{"formula": "Rh2 Sb4 Sr3", "sg": "P3m1, No. 156", "xc": "ML-r2SCAN meta-GGA", "maximum Drude plasma frequency [eV]": 4.0}
{"formula": "Cu4Po2SeS", "sg": "I-42m", "xc": "ML-r2SCAN meta-GGA", "maximum Drude plasma frequency [eV]": 3.6}
{"formula": "B6 Ir12 Sc1", "sg": "R-3m, No. 166", "xc": "ML-r2SCAN meta-GGA", "maximum Drude plasma frequency [eV]": 3.3}
{"formula": "Ba1 Cu1 Ge2 Se4", "sg": "Cmcm, No. 63", "xc": "ML-r2SCAN meta-GGA", "maximum Drude plasma frequency [eV]": 2.6}
{"formula": "SeIr2Al10", "sg": "Cmcm", "xc": "ML-r2SCAN meta-GGA", "maximum Drude plasma frequency [eV]": 3.0}
{"formula": "Ca1 Mg1 Pt3", "sg": "Cmmm, No. 65", "xc": "ML-r2SCAN meta-GGA", "maximum Drude plasma frequency [eV]": 4.5}
{"formula": "ordered Sr0.5Ba0.5ZnSi", "sg": "P-3m1, No. 164", "xc": "ML-r2SCAN meta-GGA", "maximum Drude plasma frequency [eV]": 2.3}
{"formula": "In2MnPd3Sn4", "sg": "P-4m2", "xc": "ML-r2SCAN meta-GGA", "maximum Drude plasma frequency [eV]": 4.9}
{"formula": "Ba4 La1 P4", "sg": "P4_2/nmc, No. 137", "xc": "ML-r2SCAN+rVV10", "maximum Drude plasma frequency [eV]": 1.5}
{"formula": "Cd3 Ga2 Ir1 Pd13", "sg": "P4/mmm, No. 123", "xc": "ML-r2SCAN meta-GGA", "maximum Drude plasma frequency [eV]": 3.9}
{"formula": "ScTi3Al18InFe15", "sg": "P1", "xc": "ML-r2SCAN meta-GGA", "maximum Drude plasma frequency [eV]": 1.8}
{"formula": "B2 W3", "sg": "Immm, No. 71", "xc": "ML-r2SCAN meta-GGA", "maximum Drude plasma frequency [eV]": 6.1}
{"formula": "La2Pd4CaSb3", "sg": "P-4m2", "xc": "ML-r2SCAN meta-GGA", "maximum Drude plasma frequency [eV]": 3.0}
{"formula": "Nb1 O6 Sr3", "sg": "R3, No. 146", "xc": "ML-r2SCAN meta-GGA", "maximum Drude plasma frequency [eV]": 0.6}
{"formula": "La3W3Ga", "sg": "P-1", "xc": "ML-r2SCAN meta-GGA", "maximum Drude plasma frequency [eV]": 2.3}
{"formula": "Ni2 Pt2 V1", "sg": "C2/m, No. 12", "xc": "ML-r2SCAN meta-GGA", "maximum Drude plasma frequency [eV]": 3.9}